Estimated by a model fitted to DFT

monoclinic hafnium oxide in P2_1/c, No. 14, defect pair of a Cr interstitial and a Ta substitutional on Hf by ML-predicted HSE06 (remark: shallow levels aren't counted) => (0/-1) acceptor level above the valence band 4.82 eV
monoclinic zirconia, defect pair of a P substitutional on Zr and an Al substitutional on Zr by ML-estimated HSE06 (remark: shallow levels aren't counted) => (+1/0) donor level above the valence band 0.86 eV
2H-WS2 in P63/mmc, La on W's site next to Te on S's site by surrogate HSE06 (remark: shallow levels aren't counted) => (+1/0) donor level above the valence band 0.21 eV
bixbyite yttrium oxide, defect pair of a Na substitutional on Y and a F substitutional on O by ML-estimated HSE06 (remark: shallow levels aren't counted) => (0/-1) acceptor level above the valence band 0.76 eV
4H-silicon carbide, defect pair of a vanadium substitutional on Si and a Be substitutional on Si by ML-estimated HSE06 (remark: shallow levels aren't counted) => (0/-1) acceptor level above the valence band 0.65 eV
α-quartz silica, defect pair of a Li interstitial and a C substitutional on Si by ML-predicted HSE06 (remark: shallow levels aren't counted) => (0/-1) acceptor level above the valence band 5.82 eV
Si2N2O in Cmc21, In on Si's site next to a vacancy of O by estimated HSE06 (remark: shallow levels aren't counted) => (+1/-1) transition level above the valence band 2.23 eV
rutile germanium dioxide, defect pair of a S substitutional on O and a N substitutional on O by surrogate HSE06 (remark: shallow levels aren't counted) => (+5/+4) transition level above the valence band 0.1 eV
zinc-blende gallium phosphide in F-43m, No. 216, defect pair of a Fe interstitial and a Na substitutional on Ga by surrogate HSE06 (remark: shallow levels aren't counted) => (0/-1) acceptor level above the valence band 0.4 eV
HfSiO4 (hafnium silicate) in I4_1/amd, No. 141, defect pair of a Cu interstitial and a Ni substitutional on Si by ML-HSE06 (remark: shallow levels aren't counted) => (-3/-4) transition level above the valence band 7.07 eV
2H-tungsten diselenide, defect pair of a H interstitial and a Zr substitutional on W by estimated HSE06 (remark: shallow levels aren't counted) => (0/-1) acceptor level above the valence band 0.13 eV
zinc-blende SiGe in F-43m, Na on Si's site next to Sn on Ge's site, an ordered alloy by ML-estimated HSE06 (remark: shallow levels aren't counted) => (-2/-3) triple acceptor level above the valence band 1.07 eV
wurtzite zinc oxide in P6_3mc, No. 186, defect pair of a N substitutional on O and a Fe substitutional on Zn by ML-predicted HSE06 (remark: shallow levels aren't counted) => (+3/+1) transition level above the valence band 0.04 eV
wurtzite gallium nitride, defect pair of an O substitutional on N and a Hf substitutional on Ga by ML-estimated HSE06 (remark: shallow levels aren't counted) => (+2/0) transition level above the valence band 3.06 eV
rock-salt magnesium oxide, defect pair of a Sc substitutional on Mg and a Ga substitutional on Mg by surrogate HSE06 (remark: shallow levels aren't counted) => (+2/0) transition level above the valence band 5.14 eV
sapphire (alumina), defect pair of a Zn substitutional on Al and an As substitutional on O by estimated HSE06 (remark: shallow levels aren't counted) => (+1/0) donor level above the valence band 2.36 eV